{"formula": "Y11Zn3Ga11Au6", "sg": "C2/m", "xc": "ML-r²SCAN", "G [GPa]": 50}